ML-r²SCAN+U predicts that a neutral vacant O site in Ti₂MnO₆ (space group C2/m, monoclinic) (at the O-rich extreme) has a defect formation enthalpy ΔHf of 1.96 eV. ML-DFT (r2SCAN) predicts that a neutral vacant O site in Nb₃BiO₉ (space group P2₁/m, monoclinic) (at the O-rich extreme) has a defect formation enthalpy ΔHf of 4.18 eV. ML-DFT (r2SCAN) predicts that a neutral vacant Se site in Sn₁₄AgScLi₁₄Se₂₃ (space group C2/m, monoclinic) (at the Se-rich extreme) has a defect formation enthalpy ΔHf of 2.22 eV. ML-DFT (r2SCAN) gives a neutral vacant N site in Nb₆Zr₁₂Hf₈YN₂₇ (space group Fm3̄m, cubic) (at the N-rich extreme) a defect formation enthalpy ΔHf of 0.49 eV. ML-DFT (r2SCAN) gives a neutral vacant C site in Ru₂Ca₂Si₂C (space group Pc, monoclinic) (at the C-rich extreme) a defect formation enthalpy ΔHf of 1.43 eV. ML-DFT (r2SCAN) gives a neutral vacant O site in bismuth germanate (space group Pc, monoclinic) (at the O-rich extreme) a defect formation enthalpy ΔHf of 2.93 eV. ML-DFT-PBEsol gives a neutral Ba vacancy in BaPdSn3 (space group Cmcm) (Ba-rich) a defect formation enthalpy ΔHf of 3.58 eV. ML-DFT (r2SCAN) gives a neutral vacant Ba site in AlPtMg₂Ba (space group P4/mmm, tetragonal) (at the Ba-rich extreme) a defect formation enthalpy ΔHf of 2.17 eV. ML-r²SCAN+rVV10 predicts that a neutral O vacancy in Sr2PdTiO6 (space group Fm-3m) (O-rich) has a defect formation enthalpy ΔHf of 2.16 eV. ML-DFT (r2SCAN) gives a neutral vacant Al site in Ir₂Fe₃Ga₄Al (space group Pma2, orthorhombic) (at the Al-rich extreme) a defect formation enthalpy ΔHf of 1.36 eV. ML-DFT (r2SCAN) predicts that a neutral vacant N site in NaC₁₀NF₁₄ (space group P1̄, triclinic) (at the N-rich extreme) has a defect formation enthalpy ΔHf of 2.48 eV. ML-DFT (r2SCAN) gives a neutral Ga vacancy in La11Y11Ga18Ni8 (space group Pmc21) (Ga-rich) a defect formation enthalpy ΔHf of 1.82 eV.